Surrogate-model predictions for possibly hypothetical materials (not first-principles results).

Task: estimate the ML-r²SCAN result for the (01-12) surface of rhombohedral RhGaF6 (R-3).
Answer: E_surf 0.8 J m⁻²

Task: estimate the ML-r2SCAN+rVV10 with HSE06 band edges result for Mo(110) on top of KMgF3(110).
Answer: ΦBn 3.1 eV

Task: estimate the ML-r²SCAN result for cubic ZnCdCs2F6 (Fm-3m).
Answer: static dielectric constant κ 9

Task: estimate the ML-r2SCAN with HSE06 band edges result for Si_As in orthorhombic zinc monoarsenide (remark: further charges may be stable).
Answer: charge-state transition level (0/−) referenced to the VBM 0.0 eV

Task: estimate the ML-r2SCAN+rVV10 result for rhombohedral arsenic trisulfide (R-3m).
Answer: rigidity modulus 28 GPa

Q: What does ML-r2SCAN with HSE06 band edges give for interstitial Hf in HgHfSe3 (Pnma) (in the growth that favours it most) (remark: further charges may be stable)?
A: The formation energy with the Fermi level at midgap is 1.9 eV.

Task: estimate the ML-r²SCAN result for a stack with a mixed oxide of barium (50%) and protactinium (50%) between amorphous SiO2 and amorphous HfO2 (remark: a learned potential made the glass; this method failed a lab check; the HfO2 is largely crystalline).
Answer: threshold voltage shift -0.69 V

Task: estimate the ML-r²SCAN result for the (100) surface of NaCl-type scandium monohydride.
Answer: electron work function 3.1 eV